Formula	Method	Remark	Result
junction between GaSb and In0.9375Ga0.0625As0.4375P0.5625, pseudomorphic on AlP0.625Sb0.375(110)	ML-HSE06 + SOC	this method failed a lab check	hole barrier from GaSb into In0.9375Ga0.0625As0.4375P0.5625 1.06 eV
junction between GaAs1−xSbx (x = 0.3125) and AlAs1−xSbx (x = 0.75), pseudomorphic on In0.0625Ga0.9375Sb(110)	ML-HSE06 + SOC	this method failed a lab check	hole barrier from GaAs0.6875Sb0.3125 into AlAs0.25Sb0.75 0.34 eV
Al0.25Ga0.75Sb/InAs0.6875P0.3125 on In0.75Al0.25As(001)	ML-HSE06 + SOC	this method failed a lab check	hole barrier from Al0.25Ga0.75Sb into InAs0.6875P0.3125 0.71 eV
junction between GaAs1−xPx (x = 0.5625) and InxGa1−xP (x = 0.5), pseudomorphic on In0.25Al0.75P(001)	ML-HSE06 + SOC	this method failed a lab check	hole barrier from GaAs0.4375P0.5625 into In0.5Ga0.5P 0.17 eV
Al0.8125Ga0.1875As/AlP0.75Sb0.25 on GaAs(110)	ML-HSE06 + SOC	this method failed a lab check	hole barrier from Al0.8125Ga0.1875As into AlP0.75Sb0.25 -0.13 eV
In0.25Ga0.75As0.1875Sb0.8125/In0.625Ga0.375As on InP(110)	ML-HSE06 + SOC	this method failed a lab check	hole barrier from In0.25Ga0.75As0.1875Sb0.8125 into In0.625Ga0.375As 0.79 eV
junction between InxAl1−xP (x = 0.5625) and AlAs1−xPx (x = 0.25), pseudomorphic on AlAs0.6875Sb0.3125(001)	ML-HSE06 + SOC	this method failed a lab check	hole barrier from In0.5625Al0.4375P into AlAs0.75P0.25 -0.13 eV
junction between InxGa1−xAs (x = 0.9375) and InP, pseudomorphic on InAs0.625Sb0.375(001)	ML-HSE06 + SOC	this method failed a lab check	hole barrier from In0.9375Ga0.0625As into InP 0.21 eV
junction between InxGa1−xAs (x = 0.625) and InP, pseudomorphic on InAs(110)	ML-HSE06 + SOC	this method failed a lab check	hole barrier from In0.625Ga0.375As into InP 0.37 eV
junction between In0.4375Al0.0625Ga0.5As0.5P0.5 and Ge, pseudomorphic on Ge(110)	ML-HSE06 + SOC	this method failed a lab check	hole barrier from In0.4375Al0.0625Ga0.5As0.5P0.5 into Ge -0.70 eV
InAs0.3125P0.6875/GaAs0.375Sb0.625 on InP(001)	ML-HSE06 + SOC	this method failed a lab check	hole barrier from InAs0.3125P0.6875 into GaAs0.375Sb0.625 -0.73 eV
junction between In0.5625Al0.1875Ga0.25As and In0.125Ga0.875As0.625Sb0.375, pseudomorphic on InP(110)	ML-HSE06 + SOC	this method failed a lab check	hole barrier from In0.5625Al0.1875Ga0.25As into In0.125Ga0.875As0.625Sb0.375 -0.44 eV
junction between AlAs1−xSbx (x = 0.875) and In0.375Al0.625As0.5625Sb0.4375, pseudomorphic on GaSb(001)	ML-HSE06 + SOC	this method failed a lab check	hole barrier from AlAs0.125Sb0.875 into In0.375Al0.625As0.5625Sb0.4375 0.04 eV
junction between GaAs1−xPx (x = 0.125) and InxAl1−xP (x = 0.3125), pseudomorphic on GaAs(001)	ML-HSE06 + SOC	this method failed a lab check	hole barrier from GaAs0.875P0.125 into In0.3125Al0.6875P 0.77 eV
junction between AlP and GaAs1−xPx (x = 0.5625), pseudomorphic on GaAs(001)	ML-HSE06 + SOC	this method failed a lab check	hole barrier from AlP into GaAs0.4375P0.5625 -0.75 eV
In0.0625Ga0.9375N/Al0.125Ga0.875N on AlN(0001)	ML-HSE06 + SOC	this method failed a lab check	hole barrier from In0.0625Ga0.9375N into Al0.125Ga0.875N 0.22 eV